Machine-learning estimates, not calculations

Formula	Space group	Case	Theory	Charge-conserving binding energy for As_O(+1) + Sc_Hf(-1) → As_O–Sc_Hf(0) [eV]
monoclinic HfO2	P21/c	arsenic on the oxygen site paired with scandium on the hafnium site	ML-HSE06	0.64